Estimates for ideal, clean interfaces

orthorhombic CrB (010) covered by cubic BaMoO<sub>3</sub> (100) | ML-predicted r2SCAN+rVV10 | work of separation per unit area: 5.63 J/m2
orthorhombic CaZrO<sub>3</sub> (010) covered by antifluorite K<sub>2</sub>Te (110) | ML-predicted r2SCAN+rVV10 | work of separation per unit area: 0.5 J/m2